Predictions of a model fitted to DFT for known or invented materials (not first-principles results):

ML-r²SCAN+rVV10 run on CsNdScAg3S5 in No. 8 (remark: 4f levels left out) finished: predicted energy gap = 1.40 eV
ML-r²SCAN+rVV10 run on Ce4O3 in No. 220 finished: predicted energy gap = 0.00 eV